Machine-learning estimates, not calculations

Compound; Theory; Remark; Work of separation [J m⁻²]
Pm-3m YZn(100) on Cmce Ta3I7(001); surrogate r²SCAN+rVV10; this method failed a lab check: work of separation; 0.87
orthorhombic PtGe2(010)/L10 NbIr(101) interface; surrogate r²SCAN+rVV10; -; 3.09
Fm-3m Mg2Si(110) on P-4m2 InGaSb2(100) [zincblende (110)]; surrogate r²SCAN+rVV10; -; 1.43
I4/mmm TaNi2(001) on Fm-3m Co2FeGa(100); surrogate r²SCAN+rVV10; -; 4.52
fcc Au(110)/monoclinic Sr2B2O5(001) interface; surrogate r²SCAN+rVV10; this method failed a lab check: work of separation; 0.71
cubic MgAl2O4(110)/tetragonal InGaP2(112) [zincblende (110)] interface; surrogate r²SCAN+rVV10; -; 1.19
Au(111)/ZnWO4(010) (wolframite structure); surrogate r²SCAN+rVV10; this method failed a lab check: a work of adhesion's change between two substrates; 0.54
orthorhombic ZrPtGe(100)/cubic NiAl(110) interface; surrogate r²SCAN+rVV10; -; 3.25